{"compound": "lithium silver zinc fluoride (LiAg2ZnF5)", "space_group": "Immm", "method": "ML-r²SCAN", "predicted bandgap energy [eV]": 1.7}
{"compound": "amorphous Hf59Cu33Si8 oxide", "method": "ML-r2SCAN+rVV10", "remark": "a learned potential made the glass", "density [g/cc]": 8.1}
{"compound": "Cs4InAsCl12", "space_group": "P4/mmm", "method": "ML-r2SCAN+rVV10", "hole effective mass mh* [m_e]": 2.5}
{"compound": "amorphous Hf0.52B0.27Y0.11Zr0.1O1.81", "method": "ML-r2SCAN+rVV10", "remark": "a learned potential made the glass", "density [g/cc]": 7.0}
{"compound": "LaBO3", "space_group": "Imma", "method": "ML-PBE0", "remark": "without LO-TO splitting", "ω_max(Γ) [cm⁻¹]": 1324}
{"compound": "amorphous Si0.5B0.41Mg0.09O1.71", "method": "ML-r2SCAN+rVV10", "remark": "a learned potential made the glass", "density [g/cc]": 2.1}
{"compound": "amorphous Ni59Si23Ta8Hf10", "method": "ML-r²SCAN", "remark": "a learned potential made the glass; the modulus is about 15% above a fully relaxed glass's", "Young's modulus of elasticity [GPa]": 147}
{"compound": "Zr-Mn-Cd compound ZrMnCd2", "space_group": "I4/mmm", "system": "neutral missing Mn atom, at the Mn-rich extreme", "method": "ML-r²SCAN", "E_f [eV]": 0.9}
{"compound": "ordered Mg0.5Cd0.5Te", "space_group": "Pmc21", "system": "Ag atom occupying a Cd lattice site, under the most favorable growth conditions for the defect", "method": "ML-r2SCAN+rVV10 with HSE06 band edges", "remark": "further charges may be stable", "defect formation energy E^f for a mid-gap Fermi level [eV]": 0.3}
{"compound": "magnesium cobalt boride (MgCoB4)", "space_group": "Pbam", "method": "ML-r²SCAN", "predicted bandgap energy [eV]": 0.0}
{"compound": "copper gold selenide (CuAu5Se3)", "space_group": "P-1", "method": "ML-r2SCAN+rVV10", "Drude plasma frequency [eV]": 2.0}
{"compound": "Nb3Si", "space_group": "P42/n", "system": "(001) surface", "method": "ML-r²SCAN", "specific surface energy [J/m²]": 2.5}
{"compound": "silver hafnium fluoride (AgHfF5)", "space_group": "C2/m", "method": "ML-HSE", "predicted bandgap energy [eV]": 4.9}
{"compound": "Ba-Ir-Cd compound Ba5IrCd", "space_group": "C2/c", "method": "ML-r²SCAN", "Drude plasma frequency [eV]": 1.5}
{"compound": "Cs12Zn4At15Cl5", "space_group": "Cm", "method": "ML-r2SCAN+rVV10", "formation energy [eV per atom]": -1.4}
{"compound": "ordered Ba0.5Ca0.5Se", "space_group": "R-3m", "method": "ML-r2SCAN+rVV10", "remark": "without LO-TO splitting", "ω_max(Γ) [cm⁻¹]": 211}
{"compound": "amorphous Al0.5Hf0.25La0.25O1.63", "method": "ML-r2SCAN+rVV10", "remark": "a learned potential made the glass", "Young's modulus of elasticity [GPa]": 117}
{"compound": "Os", "space_group": "P63/mmc", "system": "dilute Au solute", "method": "ML-r²SCAN", "impurity solution energy relative to its pure element [eV]": 2.2}
{"compound": "monoclinic Y2MoO6 (100)/KScS2 (0001) [R-3m] heterostructure", "method": "ML-r2SCAN+rVV10 with HSE06 band edges", "ΔEv (Y2MoO6 relative to KScS2) [eV]": -2.0}
{"compound": "barium selenide (BaSe)", "space_group": "Fm-3m", "system": "(210) slab, from the bulk band edges", "method": "ML-r2SCAN+rVV10", "valence band maximum below the vacuum level [eV]": 4.6}
{"compound": "lithium chromium titanium nitride (Li2CrTi9N12)", "space_group": "Cmmm", "method": "ML-r²SCAN", "electrical resistivity at 300 K [uOhm cm]": 55}
{"compound": "Pt3Ge", "space_group": "Pm-3n", "system": "(321) surface", "method": "ML-r²SCAN", "specific surface energy [J/m²]": 1.3}
{"compound": "Ca-Eu-Ni compound CaEu2Ni15", "space_group": "P6/mmm", "method": "ML-r²SCAN", "predicted bandgap energy [eV]": 0.0}
{"compound": "interface of In0.4375Ga0.5625As0.6875Sb0.3125 with In0.625Ga0.375As0.75Sb0.25 on a (001) GaSb substrate", "method": "ML-HSE06 + SOC", "remark": "this method failed a lab check", "ΔEc (In0.625Ga0.375As0.75Sb0.25 relative to In0.4375Ga0.5625As0.6875Sb0.3125) [eV]": -0.1}